Estimates, from a fitted model

Columns: ML-estimated formation energy [eV/atom]; ML-estimated nanoindentation hardness [HV]
C4O (No. 221) | -0.04 1976
europium oxide fluoride (EuOF) | -3.8 658
Br4Lu2MgS2 | -2.1 179
magnesium carbide Mg3C | -0.01 395
Ho6Ag2GeTe6Se6 | -1.4 292
AsAu | 0.03 193
Cs2KYCl6 | -2.5 64
silver tin bismuth telluride Ag2SnBi4Te8 | -0.21 77
SiIO4 | -1.7 684
cadmium bromide CdBr | -0.80 42.1
cesium silver yttrium bromide Cs2AgYBr6 | -1.9 78
rubidium mercury bromide RbHgBr3 | -1.2 41.5
SrLi intermetallic | -0.01 34.5
CsAuBr4 | -0.9 57
NiSb3 | -0.17 426
TeP | 0.02 161
HoV intermetallic | 0.06 176
sodium copper oxide Na2CuO2 | -1.4 369
Pr3Cd6Co3Se2S13 | -1.1 275
RbIn13 | -0.09 96
CaHN | -0.9 500
KTcS4 | -0.72 135
aluminum fluoride AlF4 | -3.3 459
Ru2BGe | -0.39 1122
zinc nitride Zn2N6 | 0.43 253
titanium manganese sulfide Ti3Mn7S20 | -1.0 323
SmOF | -4.2 579
GeO4Ti | -2.6 1136
MgNb2Cu intermetallic | 0.00 484
barium silver oxide Ba3AgO4 | -2.3 453
calcium carbide Ca5C2 | -0.16 193
strontium vanadium iron oxide Sr2VFeO6 (No. 14) | -2.8 814